Machine-learning estimates, not calculations

At the surrogate r²SCAN+rVV10 level, Ce(111) on B-ended HfB2(0001) (aluminium diboride structure) (remark: this method has passed no lab check, and failed one on pairs that react) shows a work of separation of 5.69 J/m².
According to surrogate r²SCAN+rVV10, hexagonal cadmium selenide (10-10)/orthorhombic Te2SO7 (010) has a work of separation of 0.16 J/m².
According to surrogate r²SCAN+rVV10, P63/mmc Ho(0001) on C2/c SrAl4O7(100) (remark: this method failed a lab check: work of separation) has a work of separation of 1.67 J/m².
At the surrogate r²SCAN+rVV10 level, body-centered tetragonal indium (101)/hexagonal copper aluminum oxide (10-10) (remark: this method failed a lab check: work of separation) shows a work of separation of 0.55 J/m².
At the surrogate r²SCAN+rVV10 level, tetragonal copper dialuminide (101)/antifluorite diiridium phosphide (100) shows a work of separation of 5.17 J/m².
At the surrogate r²SCAN+rVV10 level, Fd-3m ZrW2(100) on P-6m2 TaN(10-10) shows a work of separation of 3.31 J/m².
At the surrogate r²SCAN+rVV10 level, orthorhombic hafnium monosilicide (210)/L12 trinickel silicide (100) shows a work of separation of 4.4 J/m².
According to surrogate r²SCAN+rVV10, orthorhombic Ir2Si (010)/cubic magnesium selenide (100) (remark: this method failed a lab check: work of separation) has a work of separation of 1.07 J/m².